Estimates, from a fitted model

Columns: ML-estimated band gap E_g [electron-volts]; ML-estimated volume modulus [GPa]; ML-estimated thermal conductivity λ [W/(m K)]
In3SiAg3S8: 2.22, 43.1, 0.66
Ge0.7Sn0.3Bi4Te7: 0.20, 35.8, 0.79
CdS0.72Se0.28: 2.17, 59, 6.0
Al0.7In0.3Sb: 1.39, 54, 7.7
cesium tetraiodozincate (Cs2ZnI4) (P21): 4.45, 9.3, 0.45
GdCl2.7F0.3: 5.68, 43.0, 1.3
Sr0.75Ca0.25O: 5.67, 96, 5.4
Eu3Cu6Sn3Mo2Se16: 1.32, 43.9, 0.8
CsCa0.98Tm0.02Br1.52I1.48: 5.55, 14.7, 0.55
V0.0008ZnP0.0392O: 3.35, 138, 15
Ce0.4Nd0.6O1.925 (Fm-3m): 3.12, 171, 6.3
Li2La3SbO8: 4.51, 105, 1.8
Ge(HO)2: 4.57, 17.8, 2.6
Cu0.04Bi1.96H42C18I9N3: 1.47, 9.9, 1.5
KHg2Br5: 3.09, 14.0, 0.35
MnZnGe2As4: 0.95, 64, 4.9
LiSb(AsS3)2: 1.91, 22.0, 1.0
SnO0.5S1.5: 2.17, 35.0, 3.2
Li6Cr4Cd5Ge3S20: 2.16, 54, 1.6
Ag2BiF5 (R-3m): 3.48, 49.4, 0.46
RbLaZnTe3 (Cmcm): 2.00, 18.9, 0.8
Ba3S4: 2.55, 39.6, 1.0
AgS4: 2.25, 17.3, 1.0
PrBiW2O9: 3.28, 93, 1.3